Neural-network predictions for materials that may not exist:

Compound  Space group  System  Functional  Remark  Result
Re(0001) in contact with KTaO3(110)  -  -  ML-r2SCAN+rVV10 with HSE06 band edges  -  n-type SBH -0.2 eV
Mo3W2S15  Cc  -  ML-r2SCAN  -  shear elastic modulus 16 GPa
CoPdZn2  P4/mmm, No. 123  -  ML-r2SCAN  -  bulk modulus B 151 GPa
C11H15SbO3  P-1, No. 2  -  ML-HSE06  -  estimated band gap 4.4 eV
Rb9SbAs2O12  P4/n, No. 85  -  ML-r2SCAN  without LO-TO splitting  maximum zone-center phonon frequency (no LO-TO splitting) 810 cm⁻¹
Rb2Sn2SbP  P3m1, No. 156  -  ML-r2SCAN and r2SCAN+rVV10  -  total (electronic + ionic) dielectric constant 12
Ta2Ni21B6  Fm-3m  (111) surface  ML-r2SCAN  -  vacuum work function 5.0 eV
Y2In4Bi2Te3S7 (0001)  P-3m1, No. 164  -  ML-r2SCAN+rVV10  -  surface energy per unit area 0.1 J/m^2
a-Ta18As23Sb22Se37  -  -  ML-r2SCAN  a learned potential made the glass  static relative permittivity 23
Lu3Co3O8 (20-1)  P21, No. 4  -  ML-r2SCAN  -  ionization potential 4.6 eV
LaScRh2Ga  Imm2, No. 44  -  ML-r2SCAN  without LO-TO splitting  maximum zone-center phonon frequency (no LO-TO splitting) 232 cm⁻¹
Tb20Pr4Nd6O45  Cm  -  ML-r2SCAN  -  total (electronic + ionic) dielectric constant 15